ML estimates for known or invented materials:

We ran ML-r²SCAN shifted to the HSE06 gap on orthorhombic Cs4Cd2PbSn (No. 38) and found that its refractive index at long wavelengths is 3.28.
When monoclinic RbAu(SeO4)2 (No. 12) is calculated with ML-r²SCAN shifted to the HSE06 gap, the refractive index at long wavelengths is 1.83.
We ran ML-r²SCAN shifted to the HSE06 gap on rhombohedral AgIn7Nb8F48 (No. 148) and found that its refractive index at long wavelengths is 1.65.
We ran ML-r²SCAN shifted to the HSE06 gap+SOC on orthorhombic Bi2GaAsS5 (No. 36) and found that its refractive index at long wavelengths is 3.46.
We ran ML-r²SCAN shifted to the HSE06 gap on monoclinic Bi4Au2O9 (No. 9) and found that its refractive index at long wavelengths is 2.49.
We ran ML-r²SCAN shifted to the HSE06 gap on Li2CeMnTl4Se4S6 (P1) and found that its refractive index at long wavelengths is 2.88.
When triclinic C16H13IN2O4S (No. 2) is calculated with ML-r²SCAN+rVV10 shifted to the HSE06 gap, the refractive index at long wavelengths is 1.87.
When Mo2Sc4O15 (P21) is calculated with ML-r²SCAN+U shifted to the HSE06 gap, the refractive index at long wavelengths is 2.02.
When monoclinic Mo2O4F (No. 9) is calculated with ML-r²SCAN+U shifted to the HSE06 gap, the refractive index at long wavelengths is 2.97.
When orthorhombic La2HfN2Te2 (No. 35) is calculated with ML-r²SCAN shifted to the HSE06 gap, the refractive index at long wavelengths is 2.96.
We ran ML-r²SCAN+U shifted to the HSE06 gap on triclinic Na2FeWO2F6 (No. 2) and found that its refractive index at long wavelengths is 1.64.
When orthorhombic BaGdAgTe3 (No. 63) is calculated with ML-r²SCAN+rVV10 shifted to the HSE06 gap, the refractive index at long wavelengths is 2.83.